# Predictions of a model fitted to DFT for materials that may not exist

ML-r2SCAN and r2SCAN+rVV10 predicts that Cd1 Cu2 Se8 Sm2 Zn3 (P1) has a double refraction of 0.12.
ML-r2SCAN+U and HSE06 gives thallium cobalt fluoride (TlCoF3) (P6_3/mmc) a double refraction of 0.02.
ML-HSE predicts that sodium lithium aluminum hydride (Na2LiAlH6) (R-3m) has a double refraction of 0.02.
ML-HSE predicts that O10 P6 Se3 Y1 (Cc) has a double refraction of 0.16.